formula	space group	system	functional	remark	VBM depth below vacuum [eV]
calcium magnesium oxide (10-14) surface	R-3m, rhombohedral	-	ML-r2SCAN+U	-	4.64
La1 Mo1 O4 (010) surface	Cmcm, orthorhombic	-	ML-DFT-r2SCAN	-	4.43
As1 Br1 F6 O1 (001) surface	P21, monoclinic	-	ML-r2SCAN+rVV10	-	9.59
CuAl2SbO6	Pnnm	(100) surface	ML-r2SCAN+U	-	5.19
Cs1 Nb1 O6 Te1 (011) surface	Imma, orthorhombic	-	ML-DFT-r2SCAN	-	4.56
Mg1 Mo2 Na2 O8 (20-1) surface	C2/c, monoclinic	-	ML-DFT-r2SCAN	-	7.14
Al2 Mn1 Ni1 O6 (100) surface	P-1, triclinic	-	ML-DFT-r2SCAN	-	6.26
Sc2GaAlO6	P21/c	(010) surface	ML-r2SCAN+rVV10	-	6.87
Dy4Ta3NbO16	P-1	(010) surface	ML-DFT-r2SCAN	4f levels left out	7.36
Br3 Cl3 Cu2 Re1 (001) surface	Pmm2, orthorhombic	-	ML-r2SCAN+rVV10	-	5.94
C4H10SeSn (11-1) surface	P21/c, monoclinic	-	ML-r2SCAN+rVV10	-	5.15
Ca4 N4 Zr1 (010) surface	C2/c, monoclinic	-	ML-DFT-r2SCAN	-	2.59
F6 In1 Li1 Si1 (0001) surface	P312, trigonal	-	ML-r2SCAN+D4	-	6.55
Cs1 Cu1 S4 Sn1 Sr1 (010) surface	Pc, monoclinic	-	ML-DFT-r2SCAN	-	3.86
B1 Be1 Li1 O3 (001) surface	P-1, triclinic	-	ML-DFT-r2SCAN	-	6.73
Lu2 S2 Sr1 Te4 Zn2 (0001) surface	R3, rhombohedral	-	ML-r2SCAN+rVV10	-	5.39